ML estimates:

With ML-r2SCAN+rVV10, we obtain for PtLa$_2$As (space group Cmcm, #63) a maximum plasma energy ħω_p of 3.83 eV. Calculations on Zr$_3$As (space group C2/c, #15) with ML-r2SCAN yield a maximum plasma energy ħω_p of 2.21 eV. With ML-r2SCAN, we obtain for Au$_8$Mg$_2$As (space group P4/mmm, #123) a maximum plasma energy ħω_p of 6.42 eV. Calculations on Au$_4$SiP$_{10}$ (space group R3m, #160) with ML-r2SCAN yield a maximum plasma energy ħω_p of 1.37 eV. Calculations on Co$_2$OP (space group C2/c, #15) with ML-r2SCAN yield a maximum plasma energy ħω_p of 2.79 eV. Calculations on Sb$_3$Cu$_2$Ga$_4$ (space group C2/m, #12) with ML-r2SCAN yield a maximum plasma energy ħω_p of 5.40 eV. With ML-r2SCAN, we obtain for Ag$_3$Au$_2$ (space group Fdd2, #43) a maximum plasma energy ħω_p of 7.24 eV. With ML-r2SCAN, we obtain for Ir$_6$Sr$_2$Ba (space group P6/mmm, #191) a maximum plasma energy ħω_p of 4.11 eV. Calculations on Ce1 Fe2 Ge2 (space group I4/mmm, #139) with ML-r2SCAN yield a maximum plasma energy ħω_p of 2.64 eV. Calculations on NbGeCrAl (space group Pmmm) with ML-r2SCAN yield a maximum plasma energy ħω_p of 3.78 eV. With ML-r2SCAN+rVV10, we obtain for Sn5S4Te (space group Immm) a maximum plasma energy ħω_p of 1.09 eV. With ML-r2SCAN+rVV10, we obtain for Bi$_4$CdY$_2$ (space group P$\bar{4}$m2, #115) a maximum plasma energy ħω_p of 5.39 eV. With ML-r2SCAN+rVV10, we obtain for Mn$_6$CuTe$_5$Au$_7$ (space group R$\bar{3}$m, #166) a maximum plasma energy ħω_p of 2.60 eV. With ML-r2SCAN, we obtain for Ag$_2$PtRhSr$_6$ (space group R3, #146) a maximum plasma energy ħω_p of 2.45 eV. With ML-r2SCAN, we obtain for Ru$_3$Au$_4$Sr$_2$Sb (space group P$\bar{4}$m2, #115) a maximum plasma energy ħω_p of 3.23 eV. With ML-r2SCAN, we obtain for InAu$_9$Mg$_2$ (space group P4/mmm, #123) a maximum plasma energy ħω_p of 7.49 eV. With ML-r2SCAN, we obtain for Co$_4$TiB (space group P6/mmm, #191) a maximum plasma energy ħω_p of 3.63 eV. With ML-r2SCAN+rVV10, we obtain for CuBa$_2$Ge (space group R3m, #160) a maximum plasma energy ħω_p of 2.67 eV. With ML-r2SCAN, we obtain for Ga$_5$CuRh$_4$ (space group P4/mmm, #123) a maximum plasma energy ħω_p of 4.63 eV. Calculations on V$_3$Te$_4$ (space group C2/m, #12) with ML-r2SCAN yield a maximum plasma energy ħω_p of 1.51 eV. With ML-r2SCAN, we obtain for Al3 Mn1 Y1 (space group P4/nmm, #129) a maximum plasma energy ħω_p of 3.51 eV. With ML-r2SCAN, we obtain for Pt$_3$Bi$_6$Cu$_4$MgLa (space group I4mm, #107) a maximum plasma energy ħω_p of 3.94 eV. With ML-r2SCAN, we obtain for Nb$_2$Ta$_2$Si$_2$As$_5$ (space group Pm, #6) a maximum plasma energy ħω_p of 3.20 eV. Calculations on YbSr$_2$As$_2$O$_8$ (space group P$\bar{1}$, #2) with ML-r2SCAN yield a maximum plasma energy ħω_p of 0.80 eV. With ML-r2SCAN, we obtain for Cu2ScZr2Nb6 (space group P-31m) a maximum plasma energy ħω_p of 4.28 eV. With ML-r2SCAN, we obtain for Cu$_{21}$Si$_7$NiPd$_{22}$Pt$_7$ (space group R3, #146) a maximum plasma energy ħω_p of 4.01 eV. Calculations on PdSc2PtAu2In3 (space group Amm2) with ML-r2SCAN yield a maximum plasma energy ħω_p of 5.15 eV. Calculations on Nb$_2$Ge$_3$ (space group P2$_1$/m, #11) with ML-r2SCAN yield a maximum plasma energy ħω_p of 2.52 eV. With ML-r2SCAN, we obtain for PtPd$_2$AgCa$_2$ (space group C2/m, #12) a maximum plasma energy ħω_p of 4.14 eV. Calculations on Sn$_3$IrCa$_3$ (space group C2/m, #12) with ML-r2SCAN yield a maximum plasma energy ħω_p of 4.11 eV. Calculations on Ti$_4$InSe$_8$ (space group R$\bar{3}$m, #166) with ML-r2SCAN+rVV10 yield a maximum plasma energy ħω_p of 2.21 eV. With ML-r2SCAN, we obtain for Rh$_4$MnO$_8$ (space group R$\bar{3}$m, #166) a maximum plasma energy ħω_p of 1.26 eV.